| Crystal | Symmetry | Theory | Absorption of a small sphere in water (400 to 700 nm) [μm²/μm³] |
|---|---|---|---|
| TiTa2Mn | No. 123 | ML-r²SCAN | 9.8 |
| V2MnW3 | No. 194 | ML-r²SCAN | 10.1 |
| Ca3SiSn3Pd7 | No. 148 | ML-r²SCAN | 26.1 |
| SrIrTa2 | Cmcm | ML-r²SCAN | 14.6 |
| AlCo2Zn | No. 225 | ML-r²SCAN | 20.6 |
| SbTiCa2 | Fm-3m | ML-r²SCAN | 15.2 |
| SrBiPtO6 | P312 | ML-r²SCAN | 5.87 |
| AuAg11In | C2/m | ML-r²SCAN | 33.7 |
| Ti5Sn | Cmmm | ML-r²SCAN | 14.1 |
| Au3HgSr | No. 221 | ML-r²SCAN | 24.9 |
| Hf3Al22Sn8C6N | No. 139 | ML-r²SCAN | 10.8 |
| Y6MnBi2 | P-62m | ML-r²SCAN | 17.4 |
| ZrAuGaAl | No. 47 | ML-r²SCAN | 13.2 |
| SrCaZn | No. 107 | ML-r²SCAN | 51.7 |
| Y6Pd2Ga | No. 71 | ML-r²SCAN | 21.7 |
| Sr2MgPd4Sn3 | No. 115 | ML-r²SCAN | 35.7 |